Neural-network predictions:

| crystal | space group | method | room-temperature resistivity [μΩ-cm] |
|---|---|---|---|
| samarium nickel antimonide (SmNiSb$_{2}$) | P4/nmm | ML-r2SCAN | 47 |